# Surrogate-model predictions for known or invented materials (not first-principles results)

At the ML-r2SCAN+rVV10 with HSE06 band edges level, PtIn₂(111)/MgO(100) (remark: this method failed a lab check) shows a Schottky barrier height for electrons of 3.46 eV.